Compound; Symmetry; Case; Theory; Remark; Result
Zr2SnO6; P42/mnm; -; ML-HSE06 with spin-orbit coupling where it matters, over all directions; -; average electron effective mass 0.75 m₀
Zn₄Bi₃Sr₁₁ (110); Fm3̄m, no. 225; -; ML-r2SCAN meta-GGA; -; surface formation energy 0.52 J/m2
Y₂CaBaH₁₀; Pbcn, no. 60; -; ML-r2SCAN meta-GGA; -; hole effective mass mh* 0.83 m₀
poitevinite (CuSO₄·H₂O); -; -; ML-r2SCAN+U; -; shear elastic modulus 26.0 GPa
GaCo4Cd8; C2/m; (311) surface; ML-r2SCAN meta-GGA; -; *CO adsorption energy ΔE from r2SCAN -1.55 eV
InCa₃P₃; Pnma, no. 62; carbon on the indium site; ML-HSE06 hybrid DFT; further charges may be stable; acceptor ionization energy (0/1-) 1.08 eV
Ni₂CuNd₂Ba₂N₃; Cmce, no. 64; -; ML-GGA-PBEsol; 4f levels left out; estimated band gap 0.00 eV
PdCoIn₆Zn₈; Immm, no. 71; -; ML-r2SCAN meta-GGA; -; estimated band gap 0.00 eV
TiSi (114); I4₁/amd, no. 141; -; ML-r2SCAN meta-GGA; -; surface formation energy 1.84 J/m2
AgRh₃Zn₃ (011̄2); R3̄m, no. 166; -; ML-r2SCAN meta-GGA; -; E_vac − EF 4.54 eV
NiYSb; P6₃/mmc, no. 194; -; ML-r2SCAN meta-GGA; -; unscreened plasma frequency 3.04 eV
C₂₂H₃₆MnN₆O₁₂; P1̄, no. 2; -; ML-HSE06 hybrid DFT; -; estimated band gap 3.30 eV
TaBi₃O₇ (100); I2₁2₁2₁, no. 24; -; ML-r2SCAN meta-GGA; -; surface formation energy 0.54 J/m2
Bi2AlO5; C2/m; -; ML-r2SCAN+U+rVV10; -; ΔHf -1.83 eV/atom
amorphous Se₀.₄₈As₀.₂₆Sb₀.₁₆Ge₀.₁; -; -; ML-r2SCAN+rVV10; a learned potential made the glass; Young modulus 19.2 GPa
Ba2Cd2O2TeS; I4/m; -; ML-r2SCAN+rVV10; -; bulk modulus K 51.7 GPa